A fitted model's guesses for possibly hypothetical materials (not calculations)

Crystal	Symmetry	Method	ωp [eV]
Cu2SmSi2	P4bm, #100	ML-DFT-r2SCAN	5.0